Surrogate-model predictions

PtCoO2 (11-20) covered by HfTe3 (001) by estimated r²SCAN+rVV10 → work of separation 1.1 J/m^2
TiN (100) covered by Hf5Te4 (110) by estimated r²SCAN+rVV10 → work of separation 1.1 J/m^2
CuZn (110)/MgWO4 (010) interface by estimated r²SCAN+rVV10 (remark: this method failed a lab check: a work of adhesion's change between two substrates) → work of separation 0.5 J/m^2
Na2Se (111) covered by ZrTe5 (010) by estimated r²SCAN+rVV10 (remark: this method failed a lab check: work of separation) → work of separation 0.2 J/m^2
RbLuSe2 (10-14) covered by Pt2Si (100) by estimated r²SCAN+rVV10 (remark: this method failed a lab check: work of separation) → work of separation 1 J/m^2
tetragonal BaTiO3 (100) covered by Pd13Te3 (100) by estimated r²SCAN+rVV10 (remark: this method failed a lab check: work of separation) → work of separation 1.3 J/m^2
K2Se (111) covered by SiC2N4 (111) by estimated r²SCAN+rVV10 → work of separation 1 J/m^2
cubic ZrO2 (110) covered by RuO2 (100) by estimated r²SCAN+rVV10 (remark: this method failed a lab check: work of separation) → work of separation 1.5 J/m^2
NaI (100) covered by WC (11-20) by estimated r²SCAN+rVV10 (remark: this method failed a lab check: work of separation) → work of separation 0.6 J/m^2
CdSnAs2 (100) covered by Ba2Nb5O9 (001) by estimated r²SCAN+rVV10 (remark: this method failed a lab check: work of separation) → work of separation 0.8 J/m^2
AlGaN2 (100) [wurtzite (11-20)] covered by cubic BN (110) by estimated r²SCAN+rVV10 → work of separation 1.4 J/m^2
Ca (111)/MoO2 (010) interface by estimated r²SCAN+rVV10 (remark: this method has passed no lab check, and failed one on pairs that react) → work of separation 3.2 J/m^2
P63/mmc Ti2GaC(0001) on R-3m Ba3Nb2O8(0001) by estimated r²SCAN+rVV10 (remark: this method failed a lab check: work of separation) → work of separation 1.1 J/m^2
ScSb (100) covered by Mo3B2 (110) by estimated r²SCAN+rVV10 → work of separation 2.6 J/m^2
LuMg (100) covered by WC (11-20) by estimated r²SCAN+rVV10 → work of separation 3.7 J/m^2
FeP2 (001) covered by RbTbS2 (10-14) by estimated r²SCAN+rVV10 → work of separation 1 J/m^2